# Learned estimates of DFT results for materials that may not exist

We ran ML-r2SCAN+rVV10 on amorphous tellurium lanthanum oxide (Te₀.₅₂La₀.₄₈O₁.₇₆) (remark: a learned potential made the glass) and found that its Young's modulus is 49.3 GPa.